Q: What does ML-r2SCAN+rVV10 give for AuZnTe2 (I-42d, #122) (remark: without LO-TO splitting)?
A: The maximum zone-center phonon frequency (no LO-TO splitting) is 177 cm⁻¹.

Q: What does ML-r2SCAN give for Ca7PbMo8O32 (Amm2, #38)?
A: The hole effective mass is 6.0 m_0.

Q: What does ML-r2SCAN give for PtIn2 on CdTe(001)?
A: The interface energy per unit area is 0.71 J/m².

Q: What does ML-r2SCAN give for WB2 on 6H-SiC(000-1)?
A: The interface energy per unit area is 1.38 J/m².

Task: estimate the ML-r2SCAN+rVV10 with HSE06 band edges result for TiO2(100) (P4_2/mnm) with a hexagonal NbN(10-10) overlayer (remark: this method failed a lab check).
Answer: n-type Schottky barrier height 1.04 eV

Q: What does ML-r2SCAN give for RbBaCoH6 (F-43m, #216)?
A: The predicted Eg is 2.39 eV.

Task: estimate the ML-r2SCAN result for the (010) facet of Ca3Pd7Ga4 (C2/m, #12).
Answer: surface energy γ 1.17 J/m²

Task: estimate the ML-r2SCAN result for MgAlBO4 (I-4, #82).
Answer: E_form -2.93 eV atom⁻¹

Task: estimate the ML-r2SCAN result for neutral Vac(Cu) in Y2Cu12P7 (P-6, #174) (Cu-rich).
Answer: E_form -0.09 eV

Task: estimate the ML-r2SCAN with hybrid band edges result for amorphous Y0.6Si0.4O1.24N0.31 on GaN (remark: a learned potential made the glass; this method failed a lab check).
Answer: barrier height for electrons going from the semiconductor to the insulator 2.07 eV

Task: estimate the ML-RPBE result for the (0001) facet of KLi2Ag3As2 (R-3m, #166).
Answer: energy of adsorption of CO (GGA-RPBE) -0.10 eV

Q: What does ML-r2SCAN give for Na3Zr2Sb2Se7 (I4/mmm)?
A: The E_form is -1.13 eV atom⁻¹.

Q: What does ML-HSE06, on the structure from r2SCAN+U give for KNa2CdBiO (Cmcm, #63)?
A: The optical dielectric constant ε∞ calculated with HSE06 is 7.31.

Q: What does ML-r2SCAN give for Ba2SrLi6Hf6N12 (R-3m, #166)?
A: The hole effective mass is 0.71 m_0.

Q: What does ML-HSE06 + spin-orbit coupling give for the junction between In0.0625Ga0.9375As0.8125P0.1875 and GaAs, pseudomorphic on GaAs(110) (remark: this method failed a lab check)?
A: The barrier height for electrons going from the first layer to the second layer is -0.01 eV.

Q: What does an ML model of the study of adsorption in HSE06+D4 (starting from r2SCAN+rVV10's structures) give for the (101) surface of MgGeO3 (Pnma)?
A: The adsorption energy ΔE_S calculated with HSE06+D4 is 0.64 eV.

Task: estimate the ML-r2SCAN+rVV10 result for tetragonal TaMoN(001) with an orthorhombic CsPbBr3(010) overlayer (remark: this method failed a lab check).
Answer: work per unit area to separate the interface into two free surfaces 0.87 J/m²

Task: estimate the ML-HSE06 result for Ga on Ge's site in Ca2GeO4 (I4/mmm) (remark: further charges may be stable).
Answer: (0/−) level relative to the valence band maximum 0.57 eV

Task: estimate the ML-r2SCAN result for Mg6P3N (C2/m, #12).
Answer: high-frequency relative permittivity 7.33

Task: estimate the ML-r2SCAN with HSE06 band edges result for Sc on In's site in In3ScO6 (R-3) (remark: further charges may be stable).
Answer: (+/0) level relative to the valence band maximum 0.53 eV

Q: What does ML-r2SCAN give for ScAg7Cu8F48 (C2/m, #12)?
A: The E_form is -1.61 eV atom⁻¹.

Task: estimate the ML-r2SCAN result for the (101) facet of Sc2Fe3Si5 (Ibam, #72).
Answer: Ead of H using r²SCAN -0.61 eV

Task: estimate the ML-r2SCAN with HSE06's shift result for a-Sb-Te-Sr (33 at.% Te and 18 at.% Sr, balance Sb) (remark: a learned potential made the glass; this method failed a lab check).
Answer: predicted optical band gap (Tauc) 0.73 eV

Task: estimate the ML-r2SCAN result for Cr in Cu at 900 K.
Answer: GB segregation free energy -0.30 eV